Machine-learning estimates, not calculations

Compound & Functional & Work of separation [J/m²] \\
\hline
LaFeO$_{3}$ (100) (Pnma)/Ag$_{2}$ZnSnS$_{4}$ (001) (I-42m) junction & ML-estimated r²SCAN+rVV10 & 0.69 \\
Ir$_{2}$Si (010) (Pnma)/NbGa$_{3}$ (001) (I4/mmm) junction & ML-estimated r²SCAN+rVV10 & 4.32 \\